Machine-learning estimates, not calculations

Formula, Symmetry, Case, Functional, Result
2H-MoS2, -, Ti_Mo substitutional defect next to substitutional Nb on the Mo site, ML-predicted HSE06, binding energy when E_F lies at the valence band's top -0.05 eV
diamond-cubic Ge, Fd-3m, Te on Ge's site next to interstitial O, surrogate HSE06, binding energy of the complex formed via Te_Ge(+2) + O_i(0) → Te_Ge–O_i(+2) 0.11 eV
zinc-blende GaAs, F-43m, C_Ga-Sc_Ga complex, ML-HSE06, binding energy for E_F pinned at mid-gap 0.2 eV
sphalerite-type CdTe, -, complex of magnesium in place of one cadmium atom and a tin atom occupying a cadmium site, ML-estimated HSE06, binding energy when E_F lies at the conduction band's bottom 0.13 eV
4H-SiC, P63mc, Zn on C's site next to interstitial Si, ML-HSE06, association energy for Zn_C(+1) + Si_i(+2) → Zn_C–Si_i(+3) 2.02 eV
θ-Al2O3, C2/m, Hf_Al substitution paired with S in place of one O atom, ML-HSE06, "energy lowering upon pairing, Hf_Al(-1) + S_O(0) → Hf_Al–S_O(-1) 0.63 eV"
α-quartz SiO2, -, single Al atom replacing Si in the first coordination shell of an interstitial H atom, estimated HSE06, binding energy associated with Al_Si(-1) + H_i(+1) → Al_Si–H_i(0) 1.68 eV
zinc-blende AlAs, -, F_As substitution next to S in place of one As atom, surrogate HSE06, binding energy of the pair in charge state +1 0.54 eV